{"formula": "Ag(P3)2", "sg": "P2_1/c", "case": "Al_P defect", "xc": "an ML model of the study of a defect (r²SCAN+rVV10, against HSE06's band edges)", "remark": "further charges may be stable", "defect's formation energy in mid-gap, under the growth that favours it [eV]": 1.6}
{"formula": "KNa2BO3", "sg": "Pmmn", "case": "Pm_Na defect, at the allowed chemical potentials that minimize its formation energy", "xc": "ML-r²SCAN with HSE06 band edges", "remark": "further charges may be stable", "formation energy with Fermi level in mid gap [eV]": 1.0}
{"formula": "Zn2BeS3", "sg": "Cmc2_1", "case": "P_S defect", "xc": "an ML model of the study of a defect (r²SCAN, against HSE06's band edges, with one trapped carrier's self-interaction removed)", "remark": "further charges may be stable", "defect's formation energy in mid-gap, under the growth that favours it [eV]": 0.4}
{"formula": "Ag2TiSe3", "sg": "P2_1/c", "case": "Ti_i defect, at the allowed chemical potentials that minimize its formation energy", "xc": "ML-r²SCAN with HSE06 band edges", "remark": "further charges may be stable", "formation energy with Fermi level in mid gap [eV]": 1.7}
{"formula": "NaTmO2", "sg": "R-3m", "case": "Sr_Tm defect, at the allowed chemical potentials that minimize its formation energy", "xc": "ML-r²SCAN with HSE06 band edges", "remark": "further charges may be stable", "formation energy with Fermi level in mid gap [eV]": -0.4}
{"formula": "Rb3AgF6", "sg": "P2_1/c", "case": "Ag_i defect, at the allowed chemical potentials that minimize its formation energy", "xc": "ML-r²SCAN with HSE06 band edges", "remark": "further charges may be stable", "formation energy with Fermi level in mid gap [eV]": 0.8}
{"formula": "Cd4In6O13", "sg": "Iba2", "case": "F_i defect", "xc": "an ML model of the study of a defect (r²SCAN, against HSE06's band edges)", "remark": "further charges may be stable", "defect's formation energy in mid-gap, under the growth that favours it [eV]": 1.8}
{"formula": "InFeAu2S4", "sg": "C2", "case": "N_S defect, at the allowed chemical potentials that minimize its formation energy", "xc": "ML-r²SCAN+rVV10 with HSE06 band edges", "remark": "further charges may be stable", "formation energy with Fermi level in mid gap [eV]": 3.1}
{"formula": "CaSiO3 (calcium metasilicate)", "sg": "C2/c", "case": "H_i defect", "xc": "an ML model of the study of a defect (r²SCAN, against HSE06's band edges)", "remark": "further charges may be stable", "defect's formation energy in mid-gap, under the growth that favours it [eV]": 1.1}
{"formula": "zinc-blende ZnO", "case": "Cl_O defect", "xc": "an ML model of the study of a defect (r²SCAN, against HSE06's band edges)", "remark": "further charges may be stable", "defect's formation energy in mid-gap, under the growth that favours it [eV]": -0.3}
{"formula": "Sr2AcSbO6", "sg": "P2_1/c", "case": "Vac_Sb defect, at the allowed chemical potentials that minimize its formation energy", "xc": "ML-r²SCAN with HSE06 band edges", "remark": "further charges may be stable", "formation energy with Fermi level in mid gap [eV]": 5.3}
{"formula": "LiGe2N3", "sg": "Cmc2_1", "case": "Vac_Li defect, at the allowed chemical potentials that minimize its formation energy", "xc": "ML-r²SCAN with HSE06 band edges", "remark": "further charges may be stable", "formation energy with Fermi level in mid gap [eV]": 2.0}
{"formula": "SrO", "sg": "Fm-3m", "case": "interstitial Rh", "xc": "an ML model of the study of a defect (r²SCAN, against HSE06's band edges)", "remark": "further charges may be stable", "defect's formation energy in mid-gap, under the growth that favours it [eV]": 5.7}
{"formula": "InGa2AlO6", "sg": "C2/c", "case": "H_i defect", "xc": "an ML model of the study of a defect (r²SCAN, against HSE06's band edges)", "remark": "further charges may be stable", "defect's formation energy in mid-gap, under the growth that favours it [eV]": 0.1}
{"formula": "YScO3", "sg": "Ibca", "case": "interstitial Ni", "xc": "an ML model of the study of a defect (r²SCAN, against HSE06's band edges)", "remark": "further charges may be stable", "defect's formation energy in mid-gap, under the growth that favours it [eV]": 2.2}
{"formula": "CaTi2O4-type magnesium aluminate", "case": "Mn_Mg defect, at the allowed chemical potentials that minimize its formation energy", "xc": "ML-r²SCAN with HSE06 band edges", "remark": "further charges may be stable", "formation energy with Fermi level in mid gap [eV]": 0.3}
{"formula": "InP (indium phosphide)", "sg": "P6_3mc", "case": "Ge_In defect, at the allowed chemical potentials that minimize its formation energy", "xc": "ML-r²SCAN+rVV10 with HSE06 band edges", "remark": "further charges may be stable", "formation energy with Fermi level in mid gap [eV]": 0.3}
{"formula": "AgHg2AlS4", "sg": "I-42m", "case": "Ge_Al defect, at the allowed chemical potentials that minimize its formation energy", "xc": "ML-r²SCAN with HSE06 band edges", "remark": "further charges may be stable", "formation energy with Fermi level in mid gap [eV]": -0.3}
{"formula": "Ag2CdGeTe2S2", "sg": "C2", "case": "Al_i defect", "xc": "an ML model of the study of a defect (r²SCAN+rVV10, against HSE06's band edges)", "remark": "further charges may be stable", "defect's formation energy in mid-gap, under the growth that favours it [eV]": 2.9}
{"formula": "Rb2LuScS4", "sg": "P-3m1", "case": "Mg_i defect", "xc": "an ML model of the study of a defect (r²SCAN, against HSE06's band edges)", "remark": "further charges may be stable", "defect's formation energy in mid-gap, under the growth that favours it [eV]": 0.8}
{"formula": "CeO2 (ceria)", "sg": "Pca2_1", "case": "Sc_Ce defect, at the allowed chemical potentials that minimize its formation energy", "xc": "ML-r²SCAN with HSE06 band edges", "remark": "further charges may be stable", "formation energy with Fermi level in mid gap [eV]": 1.1}
{"formula": "BaTiO3", "sg": "P4mm", "case": "N on O's site", "xc": "an ML model of the study of a defect (r²SCAN, against HSE06's band edges)", "remark": "further charges may be stable", "defect's formation energy in mid-gap, under the growth that favours it [eV]": 1.8}
{"formula": "CdSnAsP", "sg": "I2_12_12_1", "case": "Cd_Sn defect, at the allowed chemical potentials that minimize its formation energy", "xc": "ML-r²SCAN+rVV10 with HSE06 band edges", "remark": "further charges may be stable", "formation energy with Fermi level in mid gap [eV]": 1.4}
{"formula": "Bi2ZnZrO6", "sg": "R3", "case": "Sn_Bi defect, at the allowed chemical potentials that minimize its formation energy", "xc": "ML-r²SCAN with HSE06 band edges", "remark": "further charges may be stable", "formation energy with Fermi level in mid gap [eV]": 1.2}
{"formula": "Cs2Li2TiTe4", "sg": "P4_2/mcm", "case": "H_i defect", "xc": "an ML model of the study of a defect (r²SCAN+rVV10, against HSE06's band edges)", "remark": "further charges may be stable", "defect's formation energy in mid-gap, under the growth that favours it [eV]": 1.8}
{"formula": "Ag2HgGeTe2Se2", "sg": "C2", "case": "Vac_Hg defect, at the allowed chemical potentials that minimize its formation energy", "xc": "ML-r²SCAN+rVV10 with HSE06 band edges", "remark": "further charges may be stable", "formation energy with Fermi level in mid gap [eV]": 0.9}
{"formula": "ordered ZnS0.5Se0.5", "sg": "P3m1", "case": "Vac_Zn defect, at the allowed chemical potentials that minimize its formation energy", "xc": "ML-r²SCAN+rVV10 with HSE06 band edges", "remark": "further charges may be stable", "formation energy with Fermi level in mid gap [eV]": 1.0}
{"formula": "BeCdSi2P4", "sg": "I-4", "case": "Li_Cd defect, at the allowed chemical potentials that minimize its formation energy", "xc": "ML-r²SCAN with HSE06 band edges", "remark": "further charges may be stable", "formation energy with Fermi level in mid gap [eV]": 0.3}
{"formula": "BiYS3", "sg": "P2_1/m", "case": "S_i defect, at the allowed chemical potentials that minimize its formation energy", "xc": "ML-r²SCAN+rVV10 with HSE06 band edges", "remark": "further charges may be stable", "formation energy with Fermi level in mid gap [eV]": 1.0}
{"formula": "Zn2P2S6", "sg": "C2/m", "case": "F on S's site, in the growth that favours it most", "xc": "ML-r²SCAN+rVV10 with HSE06 band edges", "remark": "further charges may be stable", "formation energy with Fermi level in mid gap [eV]": 1.1}
{"formula": "Be3Cu4Ag2Ge3Se12", "sg": "P1", "case": "H_i defect", "xc": "an ML model of the study of a defect (r²SCAN, against HSE06's band edges)", "remark": "further charges may be stable", "defect's formation energy in mid-gap, under the growth that favours it [eV]": 1.7}
{"formula": "RbTlGe2Sb3O9", "sg": "C2", "case": "Tl_i defect, at the allowed chemical potentials that minimize its formation energy", "xc": "ML-r²SCAN with HSE06 band edges", "remark": "further charges may be stable", "formation energy with Fermi level in mid gap [eV]": 0.9}